Formula, Symmetry, Functional, Remark, Highest phonon wavenumber at q = 0 (without LO–TO splitting) [cm-1]
Ba2CrTaS6, "Fm-3m, #225", ML-r2SCAN+U, without LO-TO splitting, 415
K2Gd3Sn3BiF26, "P-1, #2", ML-r2SCAN, without LO-TO splitting, 603
Li2ReF6, P42/mnm, ML-r2SCAN, without LO-TO splitting, 666
SrCu2GeSeS3, "P1, #1", ML-r2SCAN, without LO-TO splitting, 387
FeIr3Al4, "P4/mmm, #123", ML-r2SCAN, without LO-TO splitting, 409
Y2Mo3O12, Pbcn, ML-r2SCAN, without LO-TO splitting, 998
Li7TaO6, "R3, #146", ML-r2SCAN, without LO-TO splitting, 761
LaSc2Ge2, I4/mmm, ML-r2SCAN, without LO-TO splitting, 254
MnInFeSbO6, P21/c, ML-r2SCAN+U, without LO-TO splitting, 695
chromium oxytrifluoride (CrOF3), "P41, #76", ML-r2SCAN+U, without LO-TO splitting, 1059
CaBeB4O8, "P21, #4", ML-r2SCAN, without LO-TO splitting, 1326
BaAs2Se4, "Cc, #9", ML-r2SCAN+rVV10, without LO-TO splitting, 279
Mg2ZrHfO6, "P21/c, #14", ML-r2SCAN+U, without LO-TO splitting, 783
Ta6Co16Au7, "Fm-3m, #225", ML-r2SCAN, without LO-TO splitting, 299
YAlTe3, "Pm, #6", ML-r2SCAN+rVV10, without LO-TO splitting, 355
Ti15SiO32, "P1, #1", ML-r2SCAN+U, without LO-TO splitting, 897
La3Y13O24, "P1, #1", ML-r2SCAN, without LO-TO splitting, 591
AgReO4, I41/a, ML-HSE06, without LO-TO splitting, 985
CuNi2(PO4)2, P21/c, ML-r2SCAN+U, without LO-TO splitting, 1127
Cu3MnInSnO6, "C2, #5", ML-r2SCAN+U, without LO-TO splitting, 663
K2Co2O3, "C2/c, #15", ML-r2SCAN, without LO-TO splitting, 668
LiMgAlP2, "I-4, #82", ML-r2SCAN+rVV10, without LO-TO splitting, 452
cubic perovskite cesium trifluorozincate, -, ML-r2SCAN, without LO-TO splitting, 350
Fr2PdF5, "P4/mmm, #123", ML-r2SCAN, without LO-TO splitting, 529